Q: What does ML-DFT-r2SCAN give for ScCr3N2 in P-3m1?
A: The plasma frequency is 1.95 eV.

Task: estimate the ML-DFT-r2SCAN result for Zr6ZnSn in P4/mmm.
Answer: plasma frequency 3.29 eV

Task: estimate the ML-r²SCAN+U result for SrTi3Ru3O10 in Pmm2.
Answer: plasma frequency 1.50 eV

Task: estimate the ML-DFT-r2SCAN result for AlZn12Cu6AgAu6 in R-3.
Answer: plasma frequency 6.66 eV

Q: What does ML-DFT-r2SCAN give for Hf4PdC2 in Cmcm?
A: The plasma energy in r2SCAN is 3.22 eV.

Task: estimate the ML-DFT-r2SCAN result for Zr3Ni3Zn in Cmcm.
Answer: plasma frequency 3.13 eV

Q: What does ML-DFT-r2SCAN give for ScTi5N3 in Imma?
A: The plasma frequency is 3.06 eV.

Task: estimate the ML-DFT-r2SCAN result for CuAlSn2 in Cmmm.
Answer: plasma frequency 7.69 eV

Task: estimate the ML-DFT-r2SCAN result for MgCuAuGa in F-43m.
Answer: plasma frequency 8.03 eV

Task: estimate the ML-r²SCAN+rVV10 result for CrMoS4 in P-6m2.
Answer: plasma frequency 0.57 eV

Q: What does ML-DFT-r2SCAN give for Sc2PdAu4Zn in P4/mmm?
A: The plasma frequency is 5.34 eV.

Task: estimate the ML-DFT-r2SCAN result for Sr2PdAuAs2 in P-6m2.
Answer: plasma frequency 3.69 eV

Q: What does ML-r²SCAN+rVV10 give for BaLa3SbTe3 in R3m?
A: The plasma frequency is 3.18 eV.

Q: What does ML-DFT-r2SCAN give for Hf4MnGa3 in Pmm2?
A: The plasma frequency is 2.92 eV.

Q: What does ML-DFT-r2SCAN give for Os3PbZn in Cmcm?
A: The plasma frequency is 3.42 eV.

Task: estimate the ML-r²SCAN+rVV10 result for Mg2Sc3Nb2RuSe7 in I-4m2.
Answer: plasma frequency 1.98 eV